# A fitted model's guesses for known or invented materials

- LaZnGa3 in I-4m2: ML-r2SCAN meta-GGA bandgap calculated with spin–orbit coupling (SOC) 0.00 eV
- FeCoY$_{2}$ in #31: ML-r2SCAN meta-GGA bandgap calculated with spin–orbit coupling (SOC) 0.00 eV
- ordered Sr$_{0.5}$Ca$_{0.5}$Ga$_{2}$Bi in #123: ML-r2SCAN+rVV10 bandgap calculated with spin–orbit coupling (SOC) 0.00 eV
- ZrGeSeN in #11: ML-HSE06 hybrid DFT bandgap calculated with spin–orbit coupling (SOC) 0.04 eV
- Pt$_{5}$Ca$_{2}$As$_{2}$ in #123: ML-r2SCAN meta-GGA bandgap calculated with spin–orbit coupling (SOC) 0.00 eV
- ZnCuBa$_{2}$ in #194: ML-r2SCAN+rVV10 bandgap calculated with spin–orbit coupling (SOC) 0.00 eV
- CaGaO$_{4}$Co in #37: ML-HSE06 hybrid DFT bandgap calculated with spin–orbit coupling (SOC) 3.56 eV
- RuKRbF$_{6}$ in #163: ML-HSE06 hybrid DFT bandgap calculated with spin–orbit coupling (SOC) 2.49 eV
- Bi$_{2}$GaLa$_{5}$ in #55: ML-r2SCAN+rVV10 bandgap calculated with spin–orbit coupling (SOC) 0.00 eV
- Ta$_{2}$CaNa$_{2}$O$_{7}$ in #139: ML-HSE06 hybrid DFT bandgap calculated with spin–orbit coupling (SOC) 3.61 eV
- GaSbSe in #156: ML-HSE06 hybrid DFT bandgap calculated with spin–orbit coupling (SOC) 0.59 eV
- NaN$_{15}$ in #2: ML-HSE06 hybrid DFT bandgap calculated with spin–orbit coupling (SOC) 5.59 eV
- C$_{6}$H$_{16}$GeI$_{2}$As$_{2}$ in #2: ML-r2SCAN+rVV10 bandgap calculated with spin–orbit coupling (SOC) 2.64 eV
- Ga$_{2}$Zn$_{2}$CoSc in #65: ML-r2SCAN meta-GGA bandgap calculated with spin–orbit coupling (SOC) 0.00 eV
- Ga$_{2}$ZnIr$_{4}$Y in #123: ML-r2SCAN meta-GGA bandgap calculated with spin–orbit coupling (SOC) 0.00 eV
- SnSr$_{3}$Te$_{4}$ in #31: ML-HSE06 hybrid DFT bandgap calculated with spin–orbit coupling (SOC) 1.82 eV
- Sc2SbSe in P63/mmc: ML-r2SCAN meta-GGA bandgap calculated with spin–orbit coupling (SOC) 0.00 eV
- BiGaInLuF$_{12}$ in #82: ML-HSE06 hybrid DFT bandgap calculated with spin–orbit coupling (SOC) 6.03 eV
- MgZnIrCa in #36: ML-r2SCAN meta-GGA bandgap calculated with spin–orbit coupling (SOC) 0.00 eV
- Ca8Au2Cu in Cm: ML-r2SCAN meta-GGA bandgap calculated with spin–orbit coupling (SOC) 0.00 eV
- YBi23Ge2O40 in P1: ML-HSE06 hybrid DFT bandgap calculated with spin–orbit coupling (SOC) 3.27 eV
- N$_{13}$H$_{9}$BrO in #2: ML-HSE06 hybrid DFT bandgap calculated with spin–orbit coupling (SOC) 3.06 eV
- NiAuY in #187: ML-r2SCAN meta-GGA bandgap calculated with spin–orbit coupling (SOC) 0.00 eV
- K2TeO4 in C2/c: ML-HSE06 hybrid DFT bandgap calculated with spin–orbit coupling (SOC) 4.16 eV